* LiNPd2Zr3 (P4/mmm): ML-r²SCAN, from the Fermi surface mean intraband plasma frequency 3.42 eV
* Ag8Au6Bi12Ir21Pt4 (P3m1): ML-r²SCAN+rVV10 ΔEf 0.03 eV per atom
* HoZn4 (Imma): ML-r2SCAN electron-phonon resistivity at 300 K 24.6 μΩ cm
* C10MnTi15 (R3m): ML-r2SCAN plasma energy 1.86 eV
* Ir2Si(010) [Pnma] contact on LiF(100) [Fm-3m]: ML-r²SCAN+rVV10 with HSE06 band edges (remark: this method failed a lab check) barrier height ΦBn 5.58 eV
* BaF4Zn (Cmc21), T/K = 300: ML-r2SCAN phonon thermal conductivity of the isotopically pure crystal 1.33 W/(m K)
* MoO2Sn (P3m1), V_Sn (q = 0) defect, Sn-rich: ML-r2SCAN ΔEf 0.58 eV
* CaCrO6Si2 (Cm): ML-r²SCAN+U electron effective mass m* 4.6 m_0
* P4/mmm SrNb4O6(001) on I4mm BaSrTi2O6(100) [perovskite (110)]: ML-r²SCAN+rVV10 with HSE06 band edges (remark: this method failed a lab check) barrier height ΦBn 0.11 eV
* AgInO2(01-12) [R-3m] on top of SrNb2O6(101) [P21/c]: ML-r²SCAN+rVV10 (remark: this method failed a lab check) W_sep 1.05 J m⁻²
* NaUO3 (Fm-3c): ML-r²SCAN+U and HSE06 low-frequency dielectric constant 18.8
* O5Pa2 (C2/m): ML-HSE06 predicted energy gap 4.30 eV
* CdTe(110) contacted by AuAl2: ML-r²SCAN with HSE06 band edges (remark: this method failed a lab check) barrier height ΦBn 0.10 eV
* Co2O4Pd (P-3c1), T/K = 300: ML-r²SCAN+U phonon thermal conductivity of the isotopically pure crystal 48 W/(m K)
* Li4S9Sb2Si2 (Cm): ML-r²SCAN+rVV10 ΔEf -0.94 eV per atom
* C3H8Cl5N2NaO2Os (P-1): ML-r²SCAN+rVV10 hole mass 15.3 m_0
* BaZr0.5Sn0.5O3/KTaO3 interface (substrate: LaInO3(001)): an ML model of a dielectric-dependent hybrid + spin-orbit coupling (remark: this method failed a lab check) VBM of the first layer relative to the second layer -0.47 eV
* AlN(0001) contacted by FeB4: ML-r²SCAN with HSE06 band edges (remark: this method failed a lab check) barrier height ΦBn 2.44 eV
* IrNi3Sc4 (Pmmm): ML-r2SCAN modulus of rigidity (G) 54 GPa
* Al2Ba3Mg2 (Immm): ML-PBEsol + spin-orbit coupling electron-phonon resistivity at 300 K 101 μΩ cm
* KPb4(VO4)3 (P63): ML-r²SCAN+rVV10 predicted energy gap 3.36 eV
* Mg2S4Sn (P21/m), (100) face: ML-r²SCAN+rVV10 ionisation energy 6.72 eV
* C2Y2Zn (Pnma): ML-r2SCAN electron-phonon resistivity at 300 K 60 μΩ cm
* InLa3O6 (Cmc21): ML-r²SCAN+rVV10 predicted energy gap 3.24 eV